Surrogate-model predictions

F-43m LuNiSb(110) on Fm-3m NaBr(110) was studied in ML-r2SCAN+rVV10, where its interfacial work of separation equals 1.03 J m⁻². tetragonal MoO₂ (100) deposited on TaN (101̄0) (P6̄m2) was studied in ML-r2SCAN+rVV10, where its interfacial work of separation equals 1.43 J m⁻². Fm-3m ThO2(111) on P63/mmc InSe(0001) was studied in ML-r2SCAN+rVV10, where its interfacial work of separation equals 0.51 J m⁻². Pm-3m RbGeI3(100) on Amm2 BaTiO3(100) was studied in ML-r2SCAN+rVV10, where its interfacial work of separation equals 0.62 J m⁻². Within ML-r2SCAN+rVV10, BeF₂ (101̄0) deposited on triclinic HfZrO₄ (101) [baddeleyite (-101)] is found to have an interfacial work of separation of 1.73 J m⁻². La₂O₂S (0001) deposited on hexagonal MoTe₂ (0001) was studied in ML-r2SCAN+rVV10, where its interfacial work of separation equals 0.37 J m⁻². P63/mmc MoS2(0001) on P3121 AlAsO4(0001) was studied in ML-r2SCAN+rVV10, where its interfacial work of separation equals 0.34 J m⁻². Within ML-r2SCAN+rVV10, Sr (111) in contact with HfSi₂ (111) (remark: this method has passed no lab check, and failed one on pairs that react) is found to have an interfacial work of separation of 1.93 J m⁻². Within ML-r2SCAN+rVV10, Ag₃Sn (001) deposited on TiAl₃ (101) is found to have an interfacial work of separation of 2.37 J m⁻². Within ML-r2SCAN+rVV10, Ga (100) deposited on VB (010) is found to have an interfacial work of separation of 3.84 J m⁻². Within ML-r2SCAN+rVV10, Fm-3m Au(111) on C2/c ZrMo2O8(20-1) (remark: this method failed a lab check: work of separation) is found to have an interfacial work of separation of 0.48 J m⁻². Within ML-r2SCAN+rVV10, TaNi₃ (010) deposited on Zn₂SnO₄ (001) [spinel (100)] (remark: this method failed a lab check: work of separation) is found to have an interfacial work of separation of 3.2 J m⁻². TaMoN (001) deposited on CuPN₂ (101) was studied in ML-r2SCAN+rVV10 (remark: this method failed a lab check: work of separation), where its interfacial work of separation equals 2.02 J m⁻². Within ML-r2SCAN+rVV10, I4/mcm Mo5Ge3(101) on I4/mcm Ta2B(211) is found to have an interfacial work of separation of 4.47 J m⁻². Within ML-r2SCAN+rVV10, NbIr (110) deposited on SiC (110) (F4̄3m) (remark: this method failed a lab check: work of separation) is found to have an interfacial work of separation of 4.25 J m⁻². Within ML-r2SCAN+rVV10, IrO₂ (100) deposited on CuS (0001) is found to have an interfacial work of separation of 1.53 J m⁻². Within ML-r2SCAN+rVV10, Cmcm FeAl6(001) on Fm-3m Al(100) is found to have an interfacial work of separation of 1.86 J m⁻². P-31m Ta2N(10-10) on P21/m HfSe3(001) was studied in ML-r2SCAN+rVV10 (remark: this method failed a lab check: work of separation), where its interfacial work of separation equals 2 J m⁻². tetragonal MoO₂ (101) deposited on YNi₂ (111) was studied in ML-r2SCAN+rVV10, where its interfacial work of separation equals 3.33 J m⁻². Within ML-r2SCAN+rVV10, CdBr₂ (0001) [4H polytype] deposited on CaS (100) is found to have an interfacial work of separation of 0.25 J m⁻². Within ML-r2SCAN+rVV10, ScB₁₂ (100) deposited on K₃OI (100) (remark: this method failed a lab check: work of separation) is found to have an interfacial work of separation of 2.32 J m⁻². P4/mmm MnGa(001) on Pm-3m LiTl(110) was studied in ML-r2SCAN+rVV10, where its interfacial work of separation equals 2.14 J m⁻². Within ML-r2SCAN+rVV10, TiSi₂ (010) (Cmcm) deposited on Ta₂Si (101) is found to have an interfacial work of separation of 3.95 J m⁻². AlB₂ (101̄2) deposited on BeSe (110) was studied in ML-r2SCAN+rVV10 (remark: this method failed a lab check: work of separation), where its interfacial work of separation equals 0.48 J m⁻².